According to ML-r2SCAN meta-GGA, Pt3Mo on Al2O3, with 4.5 O/nm² at the interface (remark: a learned potential made the glass) has a W_sep (unrelaxed) of 2.17 J m-2.

According to ML-r2SCAN meta-GGA, the (110) surface of TaMoNiRe (space group F-43m) has an electron work function of 4.67 eV.

According to ML-r2SCAN+rVV10, ordered Na0.75Li0.25MgScTe3 (space group Imma) has an effective mass of holes of 0.54 mₑ.

According to ML-r2SCAN meta-GGA, Ru in Ir at 900 K has a ΔG_seg at grain boundaries of -0.06 eV.